Approximate values from a learned model

ML-r2SCAN+rVV10 with HSE06 band edges run on Fe(110) in contact with X1 oxyorthosilicate-type La2SiO5(−101) finished: electron barrier = 2.41 eV
ML-r2SCAN+rVV10 with HSE06 band edges run on Rh(001) in contact with orthorhombic perovskite-type SrSnO3(001) finished: electron barrier = 0.61 eV
ML-r2SCAN+rVV10 with HSE06 band edges run on Pt(001) in contact with fluorite-type ThO2(111) finished: electron barrier = 3.25 eV
ML-r2SCAN+rVV10 with HSE06 band edges run on Li(110) in contact with ilmenite-type MgTiO3(0001) finished: electron barrier = 0.50 eV
ML-r2SCAN+rVV10 with HSE06 band edges run on Ta(110) in contact with wurtzite-type AlN(10−10) finished: electron barrier = 2.64 eV
ML-r2SCAN+rVV10 with HSE06 band edges run on Ga(010) in contact with β-YF3-type YF3(001) finished: electron barrier = 4.17 eV
ML-r2SCAN+rVV10 with HSE06 band edges run on Tl(0001) in contact with orthorhombic perovskite-type CaZrO3(001) finished: electron barrier = 1.81 eV
ML-r2SCAN+rVV10 with HSE06 band edges run on W(110) in contact with rutile-type SnO2(101) finished: electron barrier = -0.28 eV
ML-r2SCAN+rVV10 with HSE06 band edges run on Tl(0001) in contact with matlockite-type LaOBr(001) finished: electron barrier = 1.00 eV
ML-r2SCAN+rVV10 with HSE06 band edges run on V(110) in contact with A-type sesquioxide-type La2O3(0001) finished: electron barrier = 0.91 eV
ML-r2SCAN+rVV10 with HSE06 band edges run on Pt3Sn(111) in contact with fluorite-type CaF2(111) finished: electron barrier = 4.41 eV
ML-r2SCAN+rVV10 with HSE06 band edges run on CuPd(110) in contact with rock salt-type KCl(110) finished: electron barrier = 2.83 eV
ML-r2SCAN+rVV10 with HSE06 band edges run on Ga(010) in contact with rock salt-type LiF(001) finished: electron barrier = 6.44 eV
ML-r2SCAN+rVV10 with HSE06 band edges run on CuAu(101) on V2O5(001) (shcherbinaite structure) finished: electron barrier = 0.52 eV
ML-r2SCAN+rVV10 with HSE06 band edges run on Au(001) in contact with Ca-terminated orthorhombic perovskite-type CaTiO3(010) finished: electron barrier = 1.90 eV
ML-r2SCAN+rVV10 with HSE06 band edges run on TiAl(101) in contact with β-NaFeO2-type LiGaO2(010) finished: electron barrier = 0.81 eV
ML-r2SCAN+rVV10 with HSE06 band edges run on Zn(0001) in contact with rock salt-type NaF(110) finished: electron barrier = 3.15 eV
ML-r2SCAN+rVV10 with HSE06 band edges run on W(110) in contact with Zr-terminated orthorhombic perovskite-type CaZrO3(010) finished: electron barrier = 1.89 eV
ML-r2SCAN+rVV10 with HSE06 band edges run on Rh(001) on LiGaO2(010) (β-NaFeO2 structure) finished: electron barrier = 1.86 eV
ML-r2SCAN+rVV10 with HSE06 band edges run on Ta(110) in contact with orthorhombic perovskite-type LaInO3(100) finished: electron barrier = 0.65 eV
ML-r2SCAN+rVV10 with HSE06 band edges run on Pd(111) in contact with Si3N4(10−10) (β-silicon nitride type) finished: electron barrier = 4.02 eV
ML-r2SCAN+rVV10 with HSE06 band edges run on Au(111) in contact with lithiophosphate-type Li3PO4(010) finished: electron barrier = 5.16 eV
ML-r2SCAN+rVV10 with HSE06 band edges run on Al3Sc(111) on LaScO3(001) (orthorhombic perovskite structure) finished: electron barrier = 1.80 eV
ML-r2SCAN+rVV10 with HSE06 band edges run on Pd(001) in contact with orthorhombic perovskite-type SrSnO3(001) finished: electron barrier = 0.80 eV
ML-r2SCAN+rVV10 with HSE06 band edges run on CuPd(110) in contact with rhombohedral oxyfluoride-type YOF(0001) finished: electron barrier = 3.54 eV
ML-r2SCAN+rVV10 with HSE06 band edges run on CuAu(101) on SrHfO3(001) (orthorhombic perovskite structure) finished: electron barrier = 2.47 eV
ML-r2SCAN+rVV10 with HSE06 band edges run on Re(0001) on LaPO4(010) (monazite structure) finished: electron barrier = 3.40 eV
ML-r2SCAN+rVV10 with HSE06 band edges run on Cu3Au(111) in contact with rhombohedral perovskite-type LaAlO3(10−10) finished: electron barrier = 2.04 eV
ML-r2SCAN+rVV10 with HSE06 band edges run on Bi(0001) in contact with rock salt-type SrO(110) finished: electron barrier = 1.74 eV
ML-r2SCAN+rVV10 with HSE06 band edges run on Bi(0001) in contact with pseudobrookite-type Ta3N5(110) finished: electron barrier = 0.46 eV
ML-r2SCAN+rVV10 with HSE06 band edges run on Al(111) in contact with zircon-type YVO4(100) finished: electron barrier = 0.24 eV